BaSrTeSe (space group R3m); ML-HSE06; reflectance R (hν < E_g): 0.15